Rough figures, taken from calculations and perturbed at random

cubic In2O3, magnesium–tin defect pair (Mg_{In}–Sn_{In}); approximate HSE06 hybrid DFT; E_b for (Mg_{In}–Sn_{In})^0 formed from Mg_{In}^-1 + Sn_{In}^+1 (isolated defects minus complex) 0.2 eV
monoclinic HfO2 (space group P21/c), C on O's site next to Zr on Hf's site; approximate HSE06 hybrid DFT; E_b for (C_{O}–Zr_{Hf})^+1 formed from C_{O}^+1 + Zr_{Hf}^0 (isolated defects minus complex) -0.25 eV
wurtzite AlN (space group P63mc), calcium–vacancy defect pair (Ca_{Al}–V_{N}); approximate HSE06 hybrid DFT; E_b for (Ca_{Al}–V_{N})^-1 formed from Ca_{Al}^-1 + V_{N}^0 (isolated defects minus complex) 1.36 eV
corundum (Al2O3), chlorine–vacancy defect pair (Cl_{O}–V_{O}); approximate HSE06 hybrid DFT (remark: the host may rearrange around Cl_O–v_O(-2); a lower state of Cl_O–v_O(-2) may be missing; the host may rearrange around Cl_O(-1)); E_b for (Cl_{O}–V_{O})^-2 formed from Cl_{O}^-1 + V_{O}^-1 (isolated defects minus complex) 2.2 eV